Rough figures, taken from calculations and perturbed at random

approximate HSE06 predicts that a Si_Ga-Sn_Ga pair in gallium monoarsenide has a pairing energy for E_F = E_v + E_g/2 (isolated defects minus complex) of -0.36 eV.
approximate HSE06 gives a Mg_Al-V_O pair in α-aluminum(III) oxide [No. 167] a pairing energy for Mg_Al^1- + V_O^1+ → (Mg_Al–V_O)^0 (isolated defects minus complex) of 0.54 eV.
approximate HSE06 gives Cd on Ga's site next to Cd on Ga's site in wurtzite GaN [P63mc] a pairing energy for p-type limit, E_F = E_v (isolated defects minus complex) of 0.29 eV.
approximate HSE06 predicts that a Zr_Ga-O_i pair in monoclinic gallium sesquioxide has a pairing energy for neutral pair from neutral constituents (isolated defects minus complex) of 1.78 eV.
approximate HSE06 predicts that C on N's site next to C on N's site in Si2N2O [Cmc21] has a pairing energy for n-type limit, E_F = E_c (isolated defects minus complex) of -0.73 eV.
approximate HSE06 predicts that a Ca_Al-H_i pair in aluminium nitride has a pairing energy for E_F = E_v + E_g/2 (isolated defects minus complex) of 1.47 eV.
approximate HSE06 gives a Re_Mo-V_S pair in 2H-moly disulfide [No. 194] (remark: the donor level of Re_Mo is probably too deep) a pairing energy for p-type limit, E_F = E_v (isolated defects minus complex) of 0.14 eV.
approximate HSE06 predicts that a Mg_B-V_B pair in h-boron nitride (remark: Mg_B–v_B(0) can rearrange into a lower defect; Mg_B–v_B(0) has rearranged away from the named sites; Mg_B–v_B can rearrange into a lower defect; v_B can rearrange into a lower defect) has a pairing energy for neutral pair from neutral constituents (isolated defects minus complex) of 3.24 eV.